Machine-learning estimates, not calculations

[estimated HSE06] germanium, nearest-neighbor pair of Sr replacing a Ge atom and Sn on the Ge site (remark: shallow levels aren't counted): +1/0 level relative to the VBM = 0.04 eV